Neural-network predictions for real and hypothetical materials:

| Crystal | Space group | System | Theory | Remark | Result |
|---|---|---|---|---|---|
| tetragonal Tl2CdGeAs4 | I-4, No. 82 | - | ML-r²SCAN+rVV10 | - | K_0 56 GPa |
| amorphous SiO2–HfO2 dielectric stack incorporating a layer of V–Zr–O with cation fractions of 50% V and 50% Zr | - | - | ML-r2SCAN | a learned potential made the glass; this method failed a lab check; the HfO2 is largely crystalline | threshold voltage shift -0.164 V |
| Cd4P6O12Se | I-43m | - | ML-r2SCAN | - | κ_L (avg., isotopically pure, 300 K, r2SCAN-BTE) 1.80 W/(m·K) |
| crystalline AgZr/a-HfSiO4 stack, interfacial oxygen 7 nm⁻² | - | - | ML-r2SCAN | a learned potential made the glass | W_sep (unrelaxed) 2.52 J/m² |
| triclinic Sr4Ca3Si4W2O21 | P-1, No. 2 | - | ML-r2SCAN | - | hole effective mass 9.4 mₑ |
| orthorhombic Er2PbS4 | Pnma, No. 62 | - | ML-r²SCAN+rVV10 | - | G-modulus 32.7 GPa |
| gold (100) grown on strontium titanate (110), coincidence cell 2 | - | - | ML-r²SCAN+rVV10 | this method failed a lab check | separation work 0.79 J/m² |
| orthorhombic Sn2Ni5Co | Amm2, No. 38 | - | ML-r2SCAN | - | ρ(300 K) 32.2 μΩ cm |
| Hf2Au/CdZnTe2 (110) stack | - | - | ML-r2SCAN | - | specific interfacial energy 0.59 J/m² |
| triclinic InPb5Na6Br18 | P-1, No. 2 | (011) surface | ML-r2SCAN | - | E_surf 0.13 J/m² |
| orthorhombic CaC2O4 | Pmna, No. 53 | interstitial H atom (H(i)) | ML-DD-RSH-CAM | further charges may be stable | acceptor ionization energy (0/-1) 6.52 eV |
| tetragonal perovskite RuSrO3 | I4/mcm, No. 140 | neutral Sr vacancy (V(Sr)), at the Sr-rich extreme | ML-r2SCAN | - | E_form 6.21 eV |
| BaPd(SO3)2 | C2/c | Bi on S's site | an ML model of the study of a defect (r²SCAN, against HSE06's band edges) | further charges may be stable | ΔH_f of the defect at E_F = E_VBM + E_g/2 in its most favorable growth limit 2.40 eV |
| gadolinium/indium phosphide (110) stack | - | - | ML-r2SCAN | - | specific interfacial energy -3.69 J/m² |
| cubic Sc3InSb4 | P-43m, No. 215 | Sc and In on each other's sites, charge: 0 | ML-r²SCAN+rVV10 | - | defect formation energy E_form of a closely spaced antisite pair 0.84 eV |
| monoclinic Au2Y2NaKO7 | C2/m, No. 12 | - | ML-HSE06 | - | high-frequency dielectric constant 3.93 |
| a-Si0.33Al0.27B0.23Ca0.17O1.58 | - | - | ML-r2SCAN | a learned potential made the glass | low-frequency dielectric constant 6.19 |
| hafnium disulfide (0001) on chromium monotelluride (0001) (R3m) | - | - | ML-r²SCAN+rVV10 with HSE06 band edges | - | valence-band offset (HfS2 minus CrTe) -0.99 eV |
| a-Sr0.58Si0.25Mg0.17OxNy (N/(N+O) = 0.23) | - | - | ML-r2SCAN | a learned potential made the glass | predicted electronic band gap taking tail states into account 2.30 eV |
| tetragonal In9Cr2Mg | P4/mmm, No. 123 | - | ML-r2SCAN | - | predicted band-gap energy 0.00 eV |
| Cd0.375Mg0.625S/AlP0.75Sb0.25 on GaAs(001) | - | - | ML-HSE06+SOC | this method failed a lab check | conduction-band offset (AlP0.75Sb0.25 minus Cd0.375Mg0.625S) 0.07 eV |
| orthorhombic Pt3La2Si | Pmc21, No. 26 | - | ML-r2SCAN | - | enthalpy of formation -1.19 eV/atom |
| bilayer MnTeS | - | - | ML-r²SCAN+rVV10 | this method failed a lab check | interfacial work of separation 0.348 J/m² |
| Sr2As4In3Sn | P-4m2 | - | ML-r2SCAN | - | plasma frequency ω_p 3.63 eV |
| trigonal PdCs2C2 | P-3m1, No. 164 | - | ML-r²SCAN+rVV10 | - | enthalpy of formation -0.10 eV/atom |
| body-centered cubic Rh | - | dilute Cr solute | ML-r2SCAN | - | solution energy relative to the elemental solute -0.65 eV |
| Nb6C5 on CdZnTe2(001) | - | - | ML-r²SCAN with HSE06 band edges | this method failed a lab check | Schottky barrier height for electrons 0.66 eV |
| a-Te0.55Si0.31Al0.14O1.93 | - | - | ML-r²SCAN+rVV10 | a learned potential made the glass | Young's modulus 52.6 GPa |
| a-In0.49Sn0.29Zn0.22O1.535 | - | - | ML-r2SCAN | a learned potential made the glass | low-frequency dielectric constant 15.5 |
| In0.5Al0.5As0.3125P0.6875/In0.3125Ga0.6875P on GaAs(001) | - | - | ML-HSE06+SOC | this method failed a lab check | conduction-band offset (In0.3125Ga0.6875P minus In0.5Al0.5As0.3125P0.6875) 0.03 eV |
| orthorhombic ZrLu2O5 | Cmcm, No. 63 | substitutional Cr on the Zr site (Cr(Zr)) | ML-r²SCAN with HSE06 band edges | further charges may be stable | acceptor ionization energy (0/-1) 2.66 eV |
| Sc3CdC | Pm-3m | - | ML-PBEsol | - | ρ(300 K) 62 μΩ cm |